Estimated by a model fitted to DFT

{"formula": "corundum (Al2O3)", "case": "nearest-neighbor pair of Li in place of one Al atom and Hf on the Al site", "xc": "ML-estimated HSE06", "remark": "shallow levels aren't counted", "ε(+1/0) above the valence band maximum [eV]": 0.86}
{"formula": "HfZrO4", "sg": "Pc", "case": "V_O defect adjacent to Ca substituting for Hf, an ordered alloy", "xc": "surrogate HSE06", "remark": "shallow levels aren't counted", "0/-1 charge-state transition energy above the VBM [eV]": 4.25}